Estimated by a model fitted to DFT

At the surrogate HSE06 level, interstitial Mn beside C in place of one O atom in rutile GeO2 shows an association energy for C_O(+4) + Mn_i(+4) → C_O–Mn_i(+8) of -2.48 eV.
According to estimated HSE06, an extra K atom between lattice sites as a nearest neighbour of one La atom in place of a host Zr atom in monoclinic ZrO2 (P21/c) has a charge-conserving binding energy for La_Zr(+1) + K_i(+1) → La_Zr–K_i(+2) of 0.18 eV.